Predictions of a model fitted to DFT for real and hypothetical materials:

Calculations on Sr3Rh4Th4 [#71] with ML-r2SCAN yield a bulk modulus of 55 GPa.